Estimates for ideal, clean interfaces

## hexagonal Co(0001)/bcc Mo(110) stack
ML-r2SCAN+rVV10 results
work per unit area to separate the interface into two free surfaces: 5.1 J/m²

## F-43m CuBr(110) on Pm-3m Ca3BiN(110)
ML-r2SCAN+rVV10 results
work per unit area to separate the interface into two free surfaces: 0.6 J/m²

## orthorhombic SrNbO3(100)/orthorhombic BiInO3(100) stack
ML-r2SCAN+rVV10 results
remark: this method failed a lab check: work of separation
work per unit area to separate the interface into two free surfaces: 3 J/m²

## rock-salt LiI(100)/chalcopyrite CuAlTe2(001) stack
ML-r2SCAN+rVV10 results
work per unit area to separate the interface into two free surfaces: 0.2 J/m²

## hexagonal Ti5Si3(0001)/hexagonal Ti(10-10) stack
ML-r2SCAN+rVV10 results
work per unit area to separate the interface into two free surfaces: 4.2 J/m²

## Cmcm TaB(001) on I4/mmm Na2HgO2(001)
ML-r2SCAN+rVV10 results
remark: this method failed a lab check: work of separation
work per unit area to separate the interface into two free surfaces: 2.4 J/m²

## P21/m HfSe3(001) on Fm-3m BaO(100)
ML-r2SCAN+rVV10 results
work per unit area to separate the interface into two free surfaces: 0.4 J/m²

## W(110) on Ta-ended Ta2B(001) (CuAl2 structure)
ML-r2SCAN+rVV10 results
remark: this method has passed no lab check, and failed one on pairs that react
reversible work per unit area to separate the interface into two free surfaces: 5.9 J/m²

## zinc-blende BeTe(100)/monoclinic Cu2SnS3(010) stack
ML-r2SCAN+rVV10 results
work per unit area to separate the interface into two free surfaces: 1 J/m²

## cubic TiIr3(110)/rock-salt InTe(111) stack
ML-r2SCAN+rVV10 results
work per unit area to separate the interface into two free surfaces: 2.7 J/m²

## delafossite PtCoO2(0001)/β-Ta2N(11-2-1) stack
ML-r2SCAN+rVV10 results
work per unit area to separate the interface into two free surfaces: 6.6 J/m²

## hexagonal LaGa2(10-12)/chalcopyrite-type CuPN2(101) stack
ML-r2SCAN+rVV10 results
remark: this method failed a lab check: work of separation
work per unit area to separate the interface into two free surfaces: 3.3 J/m²

## D0a TaNi3(010)/cubic BaSnO3(110) stack
ML-r2SCAN+rVV10 results
remark: this method failed a lab check: work of separation
work per unit area to separate the interface into two free surfaces: 3 J/m²

## film of Sr(111) on CoSi(001)
ML-r2SCAN+rVV10 results
remark: this method has passed no lab check, and failed one on pairs that react
reversible work per unit area to separate the interface into two free surfaces: 2.1 J/m²

## C2/m Nb6C5(11-1) on Im-3m Na(110)
ML-r2SCAN+rVV10 results
work per unit area to separate the interface into two free surfaces: 1.4 J/m²

## hexagonal Be(10-10)/cubic Nb3Pt(110) stack
ML-r2SCAN+rVV10 results
work per unit area to separate the interface into two free surfaces: 4.8 J/m²

## TiSi2-type RuAl2(001)/cubic SrTiO3(110) stack
ML-r2SCAN+rVV10 results
work per unit area to separate the interface into two free surfaces: 1.3 J/m²

## cubic YPt3(110)/cubic Mo3Si(110) stack
ML-r2SCAN+rVV10 results
work per unit area to separate the interface into two free surfaces: 5.5 J/m²

## tetragonal ZrS(001)/trigonal MgI2(01-11) stack
ML-r2SCAN+rVV10 results
remark: this method failed a lab check: work of separation
work per unit area to separate the interface into two free surfaces: 0.3 J/m²

## R-3c LaCuO3(01-12) on C2/c Cu6Sn5(001)
ML-r2SCAN+rVV10 results
work per unit area to separate the interface into two free surfaces: 2.8 J/m²

## cubic NiAl(110)/bcc Nb(100) stack
ML-r2SCAN+rVV10 results
work per unit area to separate the interface into two free surfaces: 3.5 J/m²

## Pm-3m FeNi3(111) on Pm-3m ZrIr3(111)
ML-r2SCAN+rVV10 results
work per unit area to separate the interface into two free surfaces: 4.5 J/m²

## orthorhombic Zr3AlN(001)/hexagonal YCu5(0001) stack
ML-r2SCAN+rVV10 results
work per unit area to separate the interface into two free surfaces: 3 J/m²

## Pm-3m PrHg(111) on F-43m CdTe(111)A
ML-r2SCAN+rVV10 results
remark: this method failed a lab check: work of separation
work per unit area to separate the interface into two free surfaces: 1.7 J/m²

## hexagonal BeO(10-10)/tetragonal Ca4As2O(001) stack
ML-r2SCAN+rVV10 results
work per unit area to separate the interface into two free surfaces: 1.3 J/m²

## orthorhombic Sb2Se3(100)/cubic RbGeI3(100) stack
ML-r2SCAN+rVV10 results
work per unit area to separate the interface into two free surfaces: 0.3 J/m²

## orthorhombic CoGe2(111)/hexagonal Ru(10-11) stack
ML-r2SCAN+rVV10 results
work per unit area to separate the interface into two free surfaces: 3.9 J/m²

## film of Zn(0001) on LaGaO3(100)
ML-r2SCAN+rVV10 results
remark: this method failed a lab check: a work of adhesion's change between two substrates
reversible work per unit area to separate the interface into two free surfaces: 0.8 J/m²

## fluorite-type NiSi2(110)/α-SrTa2O6(100) stack
ML-r2SCAN+rVV10 results
remark: this method failed a lab check: work of separation
work per unit area to separate the interface into two free surfaces: 1.1 J/m²

## I41/amd Sn(100) on Pnma TiSi(110)
ML-r2SCAN+rVV10 results
work per unit area to separate the interface into two free surfaces: 1.7 J/m²

## monoclinic TiO(20-1)/cubic TaN(100) stack
ML-r2SCAN+rVV10 results
work per unit area to separate the interface into two free surfaces: 1.8 J/m²

## film of K(110) on CaF2(110)
ML-r2SCAN+rVV10 results
remark: this method failed a lab check: a work of adhesion's change between two substrates
reversible work per unit area to separate the interface into two free surfaces: 0.4 J/m²